Machine-learning estimates, not calculations

| Crystal | Theory | Remark | Interface separation energy [J/m2] |
|---|---|---|---|
| dititanium oxide (10$\bar{1}$0)/α-W(110) interface | ML-r2SCAN+rVV10 | - | 5.3 |
| IrGe(011)/bismuth oxyfluoride (001) interface | ML-r2SCAN+rVV10 | this method failed a lab check: work of separation | 0.7 |
| Im-3m W(100) on I4/mcm Zr2Si(001) | ML-r2SCAN+rVV10 | - | 5.2 |
| I4/mmm Pt2Si(112) on P-62m CaAgAs(10-10) | ML-r2SCAN+rVV10 | this method failed a lab check: work of separation | 2.2 |
| I41md TaAs(001) on P-3m1 ZrTe2(0001) | ML-r2SCAN+rVV10 | - | 0.3 |
| Fm-3m Fe3Al(110) on Pnma PdGe(111) | ML-r2SCAN+rVV10 | - | 3.1 |
| VIr$_{3}$(110)/hexagonal molybdenum disulfide (0001) interface | ML-r2SCAN+rVV10 | this method failed a lab check: work of separation | 1.8 |
| cobalt disilicide (111)/tantalum carbide (100) interface | ML-r2SCAN+rVV10 | - | 2.3 |
| lithium selenide (111)/hexagonal zinc sulfide (10$\bar{1}$0) interface | ML-r2SCAN+rVV10 | - | 0.5 |
| cubic carbon(111)/zinc rhodium oxide (110) interface | ML-r2SCAN+rVV10 | - | 1.3 |
| praseodymium(0001)/magnesium germanium nitride (100) interface | ML-r2SCAN+rVV10 | this method failed a lab check: work of separation | 2.3 |
| chromium tetraboride (100)/lithium fluoride (100) interface | ML-r2SCAN+rVV10 | this method failed a lab check: work of separation | 1.1 |